Estimates only: a machine-learned model predicted what each named method would give, and no value below is a calculation or measurement. Some random noise has been added.

We report the ML-estimated HSE06 binding energy (energy released when two neutral defects form a neutral pair) for SiGe, ordered as zinc blende (the real alloy is random) containing Ga substituting for Si and the Sc interstitial as nearest neighbours as 2.0 eV.
Entry for germanium with substitutional C sitting right next to an interstitial Hf atom (remark: all defects neutral): ML-estimated HSE06 defect-defect binding energy = 0.9 eV.
The entry for an extra N atom between lattice sites at the plane of contact between Cd (hcp) and Si(001) (remark: an idealized interface) records the ML-estimated r2SCAN segregation energy per dopant atom as -1.3 eV.
Note that the ML-estimated HSE06 neutral binding energy (referenced to the two isolated neutral defects, positive if pairing is favoured) for the 1NN complex of a single Co interstitial with the C-on-Al substitution in AlN is 3.1 eV.
With ML-estimated HSE06, the stepwise interstitial binding energy for Fe at an interstitial site held at a vacant site bordered by three Bi in substitutional positions in Ge (remark: all defects neutral) is 1.3 eV.
